Neither calculated nor measured, every value below is a machine-learned model's estimate of what the named method would find. Some random noise has been added.

Property: work of adhesion (energy per area to part the interface into relaxed surfaces, leaving the impurity where the energy is lower); system: Pd(001) in contact with rutile-type RuO2(110) across an interface containing an amount of Zr equivalent to 0.92 ML (remark: this method has passed no lab check, and failed one on pairs that react); ML-predicted r2SCAN+rVV10 value: 5.15 J/m2.
For the work of separation for the NiAl(110)/Hf-ended SrHfO3(101) (orthorhombic perovskite structure) boundary decorated with B at a dose of 1.2e15 cm^-2 (remark: not checked against measurements), the ML-predicted r2SCAN value is 1.57 J/m².
Method: ML-predicted r2SCAN+rVV10; property: work of adhesion (energy per area to part the interface into relaxed surfaces, leaving the impurity where the energy is lower); structure: Nb(110) on N-ended ε-Fe2N-type Ta2N(-12-11) with 8.8 atoms/nm² of Mn between them (remark: this method has passed no lab check, and failed one on pairs that react); value: 4.7 J/m².
Going by ML-predicted r2SCAN+rVV10, the impurity-modified work of separation for an overlayer of Pt3Sn(111) on AlF3(01-12) (rhombohedral trifluoride structure) with S at a coverage of 0.15 ML at the buried interface (remark: this method failed a lab check: a work of adhesion's change between two substrates) should be about 0.4 J/m2.
We report the ML-predicted r2SCAN+rVV10 interfacial work of separation (both surfaces relaxed, impurity retained by the one that binds it more strongly) for the Cr(110)/Co2Si-type Ni2Si(100) junction incorporating 1/4 ML of P (remark: this method has passed no lab check, and failed one on pairs that react) as 3.0 J/m2.
When a layer of Al(111) on a substrate of VB(101) (CrB structure) with N impurities at 5.2e14 cm⁻² sandwiched between them (remark: this method has passed no lab check, and failed one on pairs that react) is treated with ML-predicted r2SCAN+rVV10, the work of separation after relaxation is 2.4 J/m2.
ML-predicted r2SCAN puts the work of separation after relaxation for the Nb(110)/Ti-ended 211 MAX-type Ti2AlN(0001) junction incorporating S impurities at 3.9e14 cm⁻² (remark: not checked against measurements) at about 2.85 J/m².
We report the ML-predicted r2SCAN+rVV10 relaxed film-substrate work of separation for the Au(111)/Mo-ended CuAl2-type Mo2B(001) stack with N at a dose of 9.8e14 cm^-2 between the layers (remark: this method has passed no lab check, and failed one on pairs that react) as 1.17 J/m2.
ML-predicted r2SCAN+rVV10 puts the interfacial work of separation for NiAl(110) deposited over 1.2e15 N atoms per square centimetre on Mn5Si3-type Ti5Si3(10-10) (remark: this method has passed no lab check, and failed one on pairs that react) at about 1.8 J/m2.
